Surrogate-model predictions

Compound	Symmetry	System	Theory	Migration barrier [eV]
4H-SiC	-	diffusion of the In_Si-V_Si complex, charge state +1	surrogate r2SCAN meta-GGA	6.55
rutile GeO2	-	interstitial calcium (Ca_i) diffusion, charge state +2	ML-r2SCAN meta-GGA	0.43
zinc-blende AlAs	-	interstitial ruthenium (Ru_i) diffusion, charge state +4	estimated r2SCAN meta-GGA	1.86
C	Fd-3m	Nb migration by the interstitial mechanism, diamond-cubic, charge 0	ML-predicted r2SCAN meta-GGA	3.08
CdTe	F-43m	C migration by the vacancy mechanism, zinc-blende, on Cd's site, paired with a vacancy of Cd, charge -2	ML-r2SCAN meta-GGA	1.87
tetragonal SrTiO3	-	interstitial arsenic (As_i) diffusion, charge state +5	ML-estimated r2SCAN meta-GGA	1.56
zinc-blende GaP	-	interstitial arsenic (As_i) diffusion, charge state 0	ML-estimated HSE06 hybrid DFT	0.62
zinc-blende ZnTe	-	interstitial ruthenium (Ru_i) diffusion, charge state +1	estimated r2SCAN meta-GGA	0.82
tetragonal ZrO2	-	interstitial iron (Fe_i) diffusion, charge state +2	surrogate HSE06 hybrid DFT	2.13
garnet Y3Al5O12	-	interstitial germanium (Ge_i) diffusion, charge state +4	surrogate r2SCAN meta-GGA	1.43
diamond-cubic Si	-	interstitial selenium (Se_i) diffusion, charge state -2	ML-estimated r2SCAN meta-GGA	1.04
α-quartz SiO2	-	interstitial beryllium (Be_i) diffusion, charge state 0	ML-HSE06 hybrid DFT	1.48
bixbyite Y2O3	-	interstitial palladium (Pd_i) diffusion, charge state +1	surrogate r2SCAN meta-GGA	0.78
fluorite-type CaF2	-	interstitial gold (Au_i) diffusion, charge state -1	ML-r2SCAN meta-GGA	1.19
TiO2	P42/mnm	Ta migration by the interstitial mechanism, rutile, charge +2	ML-estimated r2SCAN meta-GGA	1.84